Estimates, from a fitted model

Columns: ML-estimated band gap energy [electronvolts]; ML-estimated Young's modulus [GPa]
Sn0.1Ge0.9Te: 0.62, 49.3
Rb2CuGe3S8: 2.26, 32.2
KNb2PS10: 1.84, 29.6
Ca0.1In2.9GaAs4: 0.64, 74
Ga3CS3: 2.73, 73
K2PdBr0.48Cl3.52: 1.80, 20.1
Mo0.7W0.3S1.44O0.56: 1.81, 115
orthorhombic Cd0.32Ag2SO3.68 (Fddd, no. 70): 3.41, 38.7
CaLuFeNiO5: 1.84, 179
rhombohedral Ni0.9Nb0.1O (R-3m, no. 166): 3.19, 216
Eu3Sn2Ag2Te8: 0.91, 37.5
C4H19Rb19Hg7N4Te19: 1.59, 19.2
Rb3GaAgBi3S8: 1.38, 40.4
GaAgTeSe: 1.44, 47.1
MgBeH4: 5.59, 66
CaMgNd2Se5: 1.97, 76
PbLaO2I: 3.31, 55
SrLi2SiS4: 4.34, 61
Al0.16In0.84N: 1.49, 164
Cu0.08Ba0.92Fe2O4: 2.25, 87
In7Si0.04Ge0.96OsO8: 1.43, 133
V2PdS6: 0.56, 61
GeSbSe3: 1.10, 40.1
CsHgSI: 2.97, 16.0
Zr2ON2: 2.89, 258
Na3Ce3ZrSe5Te3: 1.52, 49.2
Ca3AsC0.15N0.85: 1.36, 115
Li15Tl3Ni2Br6Cl16: 3.38, 30.6
Ba0.02Pb0.98O: 2.33, 41.6
BaGeAs2: 0.85, 52
CdAg2SnSe4: 1.05, 36.2
Ca2BeAs2: 1.49, 87